Machine-learning estimates (not first-principles results).

Q: What does ML-r2SCAN meta-GGA give for a (110)-oriented surface of Y2RuPtC in P4/mmm?
A: The E_surf is 1.52 J m-2.

Q: What does ML-r2SCAN meta-GGA give for a (001)-oriented surface of In5Ni in C2/m?
A: The E_surf is 0.46 J m-2.